Approximate values from a learned model (not calculations)

| Crystal | Theory | Remark | Conduction band offset Ec(second layer) − Ec(first layer) [eV] |
|---|---|---|---|
| InAlN (In fraction 0.1875)/ZnO interface, (0001) orientation, at the in-plane lattice constant of ZnO | ML-HSE06+SOC | this method failed a lab check | -0.7 |